| formula | symmetry | system | functional | result |
|---|---|---|---|---|
| Au₂CaIn₃ | Pmc2₁ | (010) face | an ML model of the study of adsorption in HSE06 (starting from r2SCAN's structures) | E_ads(H) from HSE06 -0.07 eV |
| NiCo4 | I4/m | (121) surface | an ML model of the study of adsorption in HSE06 (starting from r2SCAN+rVV10's structures) | E_ads of CO (HSE06) -1.69 eV |
| BNi₂Sc | C222₁ | (001) face | an ML model of the study of adsorption in HSE06 (starting from r2SCAN's structures) | E_ads(N) from HSE06 -1.44 eV |
| Hf₄N₆Sc | Cmcm | (130) face | ML-r²SCAN | adsorption energy E_ads of H at the r2SCAN level -0.48 eV |
| Sb2Zr2N3 | P4/nmm | (001) surface | an ML model of the study of adsorption in HSE06 (starting from r2SCAN+rVV10's structures) | E_ads(S) from HSE06 0.12 eV |
| Be₂MoNi₅ | P4/mmm | (112) face | ML-r²SCAN | adsorption energy E_ads of H at the r2SCAN level -0.84 eV |
| La6CrGa2Co4 | C2/c | (21-1) surface | an ML model of the study of adsorption in HSE06 (starting from r2SCAN+rVV10's structures) | E_ads(H) from HSE06 -0.93 eV |
| Al₂N₂O₂Si | P4₁22 | (110) face | an ML model of the study of adsorption in HSE06 (starting from r2SCAN+rVV10's structures) | E_ads of CO (HSE06) -0.82 eV |
| O₃SmY | Pnma | (121) face | an ML model of the study of adsorption in HSE06+D4 (starting from r2SCAN's structures) | energy of adsorption of NH₃ from the D4-corrected HSE06 hybrid functional -1.29 eV |
| Pd₂Si (dipalladium silicide) | Pnma | (210) face | ML-RPBE | RPBE adsorption energy of OH -0.43 eV |
| AuLaO₂ | Pmmn | (001) face | ML-r²SCAN | *H₂O adsorption energy ΔE from r2SCAN -0.84 eV |
| LuMn₅Rh₂ | Immm | (103) face | ML-r²SCAN | adsorption energy E_ads of F at the r2SCAN level -2.09 eV |